Compound  Space group  Case  Method  Remark  Result
a-Ga0.13Si0.25Se0.62  -  -  an ML model of a learned potential  -  density 3.5 g/cc
Ti0.9Be0.1O1.9 on a GaN substrate  -  -  ML-r2SCAN with hybrid band edges  a learned potential made the glass; this method failed a lab check  electron tunneling barrier 0.6 eV
IrO2 (100) (P42/mnm)/Sc2Te3 (001) (Fddd)  -  -  ML-r2SCAN+rVV10  this method failed a lab check  work of interfacial separation 1.7 J/m^2
LiTaTeO6  P-31c  -  ML-HSE06  -  estimated VBM–CBM gap 4.3 eV
(100) RbSrPS4 surface  Pnma  from the bulk band edges  ML-r2SCAN+rVV10  -  valence band maximum below the vacuum level 4.9 eV
ordered Mg0.5Zn0.5Te  I-42d  -  ML-r2SCAN+rVV10  -  bulk modulus K 44 GPa
Ag2CdSiS4  I-42m  Pt_Ag  an ML model of the study of a defect (r2SCAN, against HSE06's band edges)  further charges may be stable  E_f(defect) at EF = (EV + EC)/2 for the most favorable chemical potentials 1.9 eV
HfSiS (001) (P4/nmm)/BaO (100) (Fm-3m) stack  -  -  ML-r2SCAN+rVV10 with HSE06 band edges  this method failed a lab check  n-SBH 2.5 eV